ML estimates for real and hypothetical materials (not simulated directly)

crystal & symmetry & theory & ion-clamped dielectric constant \\
\hline
ThSe2 & Fm-3m & ML-r²SCAN & 8.9 \\